Estimated by a model fitted to DFT

Ag(100) (Fm3̄m)/IrAs₃(100) (Im3̄) by ML-predicted r2SCAN+rVV10 (remark: this method failed a lab check: work of separation) -> W_sep 1.44 J/m2
CdS(101̄0) (P6₃mc)/BaAl₂Te₄(100) (P4/nbm) by ML-predicted r2SCAN+rVV10 -> W_sep 0.28 J/m2
TiRu(111) (Pm3̄m)/Ti₂GaN(0001) (P6₃/mmc) by ML-predicted r2SCAN+rVV10 -> W_sep 4.74 J/m2
CaTi₂O₄(010) (Cmcm)/Nb₂C(100) (Pnma) by ML-predicted r2SCAN+rVV10 -> W_sep 2.75 J/m2